Machine-learning estimates for real and hypothetical materials (not calculations).

Ca3SeF4 (R-3m) by ML-DFT (r2SCAN) -> r2SCAN gap without the coupling 3.51 eV
PtB2S4O16 (P-1) by ML-DFT (r2SCAN) -> r2SCAN gap without the coupling 2.91 eV
Cs5Ge2I7Cl8 (C2/c) by ML-DFT (r2SCAN) -> r2SCAN gap without the coupling 1.00 eV
Cs4K2Te3Se12 (Cm) by ML-DFT (r2SCAN) -> r2SCAN gap without the coupling 1.06 eV
Cs5Rb3P2Se9 (Immm) by ML-DFT (r2SCAN) -> r2SCAN gap without the coupling 1.90 eV
C5H8AgBrN2 (C2/c) by ML-DFT (r2SCAN) -> r2SCAN gap without the coupling 3.13 eV
BeSr2O3 (Cmce) by ML-DFT (r2SCAN) -> r2SCAN gap without the coupling 4.51 eV
Sb2N7H12Br (P-1) by ML-DFT (r2SCAN) -> r2SCAN gap without the coupling 3.52 eV
V2Ba2O7 (C2/m) by ML-DFT (r2SCAN) -> r2SCAN gap without the coupling 3.73 eV
Ni3O6S (P6_3/m) by ML-DFT (r2SCAN) -> r2SCAN gap without the coupling 2.24 eV
Tb2TiSnO7 (P21/c) by ML-DFT (r2SCAN) (remark: 4f levels left out) -> r2SCAN gap without the coupling 3.64 eV
Ra2O2F2 (P2_1/c) by ML-DFT (r2SCAN) -> r2SCAN gap without the coupling 3.57 eV